Learned estimates of DFT results for known or invented materials.

crystal & space group & system & theory & remark & result \\
\hline
Zn4Se3S & P-43m & - & ML-r²SCAN & - & formation energy per atom -0.9 eV per atom \\
CuInSeS & Cc & Mg on In's site & ML-HSE & further charges may be stable & E(0/−1) - E$_{VBM}$ 0.0 eV \\